According to ML-GW (G₀W₀@r2SCAN), Cu₂GaScTe₄ (I-42m) has a predicted least direct gap of 1.42 eV.

According to ML-r2SCAN, SiC₄ (Pn-3m) has a predicted least direct gap of 3.26 eV.

According to ML-r2SCAN+U, Mg₃FeInGeO₈ (R3m) has a predicted least direct gap of 2.43 eV.

At the ML-HSE06 level, La₂Y₂TeS₅ (P3₁) shows a predicted least direct gap of 1.83 eV.

According to ML-r2SCAN+rVV10, Rb2LiLuBr6 (Fm-3m) has a predicted least direct gap of 4.85 eV.

At the ML-HSE06 level, K₂AgSb (Cmcm) shows a predicted least direct gap of 1.92 eV.

According to ML-HSE06, Sr₂YPaP₄ (P2/m) has a predicted least direct gap of 0.95 eV.

According to ML-r2SCAN+rVV10, ZrHSeBr (R3m) has a predicted least direct gap of 2.34 eV.